- rhombohedral Br₆Li₂Te (R-3, #148): ML-r2SCAN + spin-orbit coupling conduction spin splitting coefficient α 0.0000 eV Å